Surrogate-model predictions.

Calculations on a H interstitial defect in Hf3La4O12 [R-3, no. 148] (in the growth that favours it most) with ML-r2SCAN with HSE06 band edges (remark: further charges may be stable) yield a midgap formation energy of 0.87 eV.
With ML-r2SCAN+rVV10 with HSE06 band edges, we obtain for Pd incorporated on the In sublattice in InCdPSe [R3m, no. 160] (in the growth that favours it most) (remark: further charges may be stable) a midgap formation energy of 2.92 eV.
With ML-r2SCAN+rVV10 with HSE06 band edges, we obtain for Se on Zn's site in Cd4ZnSe5 [R3m] (in the growth that favours it most) (remark: further charges may be stable) a midgap formation energy of 1.16 eV.
Calculations on Cd incorporated on the In sublattice in spinel In5AgS8 (in the growth that favours it most) with ML-r2SCAN with HSE06 band edges (remark: further charges may be stable) yield a midgap formation energy of 0.66 eV.
Calculations on Fe incorporated on the Mn sublattice in Sb12MnO20 [I23, no. 197] with an ML model of the study of a defect (r2SCAN, against HSE06's band edges) (remark: further charges may be stable) yield a ΔE_f of the defect at midgap under optimal growth conditions for its formation of 0.35 eV.
With ML-r2SCAN with HSE06 band edges, we obtain for Ti incorporated on the Ta sublattice in scandium tantalate [Pnc2, no. 30] (in the growth that favours it most) (remark: further charges may be stable) a midgap formation energy of 0.10 eV.
Calculations on a Zn interstitial in BeZn3S4 [P-43m, no. 215] (in the growth that favours it most) with ML-r2SCAN with HSE06 band edges (remark: further charges may be stable) yield a midgap formation energy of 2.89 eV.
With ML-r2SCAN with HSE06 band edges, we obtain for P on the Al site in Al2CaP2Te [R3m, no. 160] (in the growth that favours it most) (remark: further charges may be stable) a midgap formation energy of 1.96 eV.
With ML-r2SCAN with HSE06 band edges, we obtain for Be on B's site in BaGa(BO3)F2 [P63/m] (in the growth that favours it most) (remark: further charges may be stable) a midgap formation energy of 1.02 eV.
Calculations on O on S's site in Cu6Hg3As4S12 [R3] (in the growth that favours it most) with ML-r2SCAN with HSE06 band edges (remark: further charges may be stable) yield a midgap formation energy of 0.59 eV.
Calculations on N incorporated on the Se sublattice in InSiSe3 [C2/m, no. 12] (in the growth that favours it most) with ML-r2SCAN+rVV10 with HSE06 band edges (remark: further charges may be stable) yield a midgap formation energy of 2.42 eV.
Calculations on a F interstitial defect in InZn8Ba3As7 [Cm, no. 8] with an ML model of the study of a defect (r2SCAN, against HSE06's band edges) (remark: further charges may be stable) yield a ΔE_f of the defect at midgap under optimal growth conditions for its formation of 0.83 eV.
With ML-r2SCAN with HSE06 band edges, we obtain for a H interstitial defect in ordered InSi0.5Sn1.5S4 [P-1, no. 2] (in the growth that favours it most) (remark: further charges may be stable) a midgap formation energy of 1.04 eV.
With ML-r2SCAN with HSE06 band edges, we obtain for Zr incorporated on the Er sublattice in ErNaO2 [C2/c, no. 15] (in the growth that favours it most) (remark: further charges may be stable) a midgap formation energy of -1.06 eV.
With ML-r2SCAN+rVV10 with HSE06 band edges, we obtain for a B monovacancy in ordered AgBTeSe0.5S0.5 [P4/nmm, no. 129] (in the growth that favours it most) (remark: further charges may be stable) a midgap formation energy of 0.64 eV.
With ML-r2SCAN+rVV10 with HSE06 band edges, we obtain for Li incorporated on the Cd sublattice in ZnCd2Se3 [Imm2, no. 44] (in the growth that favours it most) (remark: further charges may be stable) a midgap formation energy of 0.22 eV.